## Cr-doped Ru at 850 K
ML-DFT-r2SCAN results
intergranular segregation free energy: -0.18 eV

## Sr-doped Ti at 500 K
ML-DFT-r2SCAN results
intergranular segregation free energy: -0.50 eV